ML-DFT-r2SCAN gives Rh4TiZr2Sb4 in I-42m a largest shear piezoelectric modulus d of 3.5 pC/N.